These calculated values have been blurred a little, so none is exact

polar orthorhombic HfO2, complex of Zr substituting for Hf and Mg occupying one Hf site at nearest-neighbour separation
functional: approximate HSE06
remark: the host may rearrange around Mg_Hf–Zr_Hf(+1)
transition level above valence band (+1/0): 1.01 eV

α-Al2O3, C replacing an O atom next to a Ge_Al substitution
functional: approximate HSE06
remark: C_O–Ge_Al(+5) may not be converged; C_O–Ge_Al(+4) may not be converged; the host may rearrange around C_O–Ge_Al(+4)
+5/+4 charge-state transition energy above the VBM: 0.97 eV

wurtzite AlN, Ti substituting for Al in the first coordination shell of Zn occupying one Al site
functional: approximate HSE06
+1/0 level, VBM-referenced: 0.37 eV